Estimated by a model fitted to DFT

Calculations on the Ga_O-Cu_i complex in β-Ga2O3 with ML-estimated HSE06 yield a binding energy (positive if they attract) (between neutral defects) of 2.09 eV.

With ML-estimated HSE06, we obtain for P on Zr's site next to Sr on Zr's site in monoclinic ZrO2 (remark: shallow levels aren't counted) a ε(+1/-1) above the valence band maximum of 1.36 eV.